{"formula": "Ba4OBr6", "sg": "P63mc", "xc": "ML-r²SCAN+rVV10", "electron effective mass [electron masses]": 0.50}
{"formula": "monoclinic K2NpO2Br4", "sg": "C2/m, #12", "xc": "ML-r²SCAN+rVV10", "electron effective mass [electron masses]": 10.5}
{"formula": "triclinic SrN3O9", "sg": "P-1, #2", "xc": "ML-r²SCAN+U", "electron effective mass [electron masses]": 20.4}
{"formula": "triclinic C16H6F10N2", "sg": "P-1, #2", "xc": "ML-r²SCAN+rVV10", "electron effective mass [electron masses]": 4.6}
{"formula": "monoclinic RhSeF", "sg": "P2_1/c, #14", "xc": "ML-r2SCAN", "electron effective mass [electron masses]": 1.07}
{"formula": "Rb2NiN2", "sg": "P-3m1", "xc": "ML-r2SCAN", "electron effective mass [electron masses]": 1.46}
{"formula": "Ga2Mo3O12", "sg": "Pbcn", "xc": "ML-r2SCAN", "electron effective mass [electron masses]": 8.6}
{"formula": "K2LiRhBr6", "sg": "P-3m1", "xc": "ML-r²SCAN+rVV10", "electron effective mass [electron masses]": 1.17}
{"formula": "triclinic YErB3As3O12", "sg": "P-1, #2", "xc": "ML-r2SCAN", "electron effective mass [electron masses]": 2.39}
{"formula": "monoclinic C14H16N6O2", "sg": "Cc, #9", "xc": "ML-r²SCAN+rVV10", "electron effective mass [electron masses]": 6.4}
{"formula": "monoclinic MnGeAt4", "sg": "C2/m, #12", "xc": "ML-r²SCAN+U+rVV10", "electron effective mass [electron masses]": 0.36}
{"formula": "tetragonal PbInTaO6", "sg": "P4_2nm, #102", "xc": "ML-r²SCAN+U", "electron effective mass [electron masses]": 0.42}
{"formula": "triclinic C17H9F2BrO3Si", "sg": "P-1, #2", "xc": "ML-r²SCAN+rVV10", "electron effective mass [electron masses]": 6.7}
{"formula": "O16H18I2N4", "sg": "P-1", "xc": "ML-r²SCAN+rVV10", "electron effective mass [electron masses]": 2.05}
{"formula": "tetragonal CaSnSe2", "sg": "P4/nmm, #129", "xc": "ML-r²SCAN+rVV10", "electron effective mass [electron masses]": 0.152}
{"formula": "cubic K2NpCl6", "sg": "Fm-3m, #225", "xc": "ML-r²SCAN+rVV10", "electron effective mass [electron masses]": 7.7}
{"formula": "monoclinic RaCaFe4O7", "sg": "Cc, #9", "xc": "ML-r²SCAN+U", "electron effective mass [electron masses]": 23.0}
{"formula": "Th7Zr4PoO24", "sg": "P-1", "xc": "ML-r2SCAN", "electron effective mass [electron masses]": 4.3}
{"formula": "monoclinic Ba2Sc2NbAlO9", "sg": "C2/c, #15", "xc": "ML-r2SCAN", "electron effective mass [electron masses]": 1.61}
{"formula": "orthorhombic Y3PO7", "sg": "C222_1, #20", "xc": "ML-r2SCAN", "electron effective mass [electron masses]": 1.06}
{"formula": "orthorhombic WCrO4", "sg": "Cmmm, #65", "xc": "ML-r²SCAN+U", "electron effective mass [electron masses]": 0.85}
{"formula": "KGd2YO4I2", "sg": "P4/mmm", "xc": "ML-r²SCAN+rVV10", "electron effective mass [electron masses]": 3.3}
{"formula": "C16H10CdN4S2", "sg": "P-1", "xc": "ML-r²SCAN+rVV10", "electron effective mass [electron masses]": 5.6}
{"formula": "monoclinic CsRb3Np2U6O20F4", "sg": "P2_1/m, #11", "xc": "ML-r²SCAN+U", "electron effective mass [electron masses]": 12.7}
{"formula": "monoclinic Cs3Pb2US6", "sg": "C2/m, #12", "xc": "ML-r²SCAN+rVV10", "electron effective mass [electron masses]": 12.1}
{"formula": "monoclinic BaMn2OTe2", "sg": "C2/c, #15", "xc": "ML-r²SCAN+rVV10", "electron effective mass [electron masses]": 1.06}
{"formula": "rhombohedral Sb2O3 (antimony trioxide)", "sg": "R-3c, #167", "xc": "ML-r2SCAN", "electron effective mass [electron masses]": 1.00}
{"formula": "monoclinic SrCdTi2O6", "sg": "C2/c, #15", "xc": "ML-r2SCAN", "electron effective mass [electron masses]": 1.69}
{"formula": "orthorhombic TlCuPdF5", "sg": "Imma, #74", "xc": "ML-r2SCAN", "electron effective mass [electron masses]": 4.9}
{"formula": "triclinic LiBi2Sb4IrO12", "sg": "P-1, #2", "xc": "ML-r2SCAN", "electron effective mass [electron masses]": 0.88}
{"formula": "Zn2BPN4", "sg": "I-4", "xc": "ML-HSE06 with spin-orbit coupling where it matters, over all directions", "electron effective mass [electron masses]": 0.43}
{"formula": "monoclinic RbLuMn3Ag14S12", "sg": "Pm, #6", "xc": "ML-r²SCAN+rVV10", "electron effective mass [electron masses]": 0.267}